amorphous As13Te87 by an ML model of a learned potential => specific mass 5.77 g/cm³